A fitted model's guesses for known or invented materials:

[ML-HSE06] CaCrO4 (calcium chromate) (Cmcm, #63), zinc on the calcium site (remark: further charges may be stable): ε(0/+) − Ev = 0.77 eV